Surrogate-model predictions for possibly hypothetical materials:

Nb$_{0.34}$Co$_{0.27}$B$_{0.39}$ glass by ML-r2SCAN (remark: a learned potential made the glass) -> formation energy -0.26 eV/atom